Surrogate-model predictions

- cubic PbF2(111) on cubic GeTe(100): ML-predicted r2SCAN+rVV10 ideal work of separation 0.36 J/m^2
- Li(110) on HfO2(101) (tetragonal zirconia structure): ML-predicted r2SCAN+rVV10 (remark: this method failed a lab check: a work of adhesion's change between two substrates) ideal work of separation 1.36 J/m^2
- tetragonal MoSi2(101) on tetragonal LiOH(001): ML-predicted r2SCAN+rVV10 (remark: this method failed a lab check: work of separation) ideal work of separation 0.34 J/m^2
- cubic Pd(111) on orthorhombic Hf3AlN(001): ML-predicted r2SCAN+rVV10 ideal work of separation 4.84 J/m^2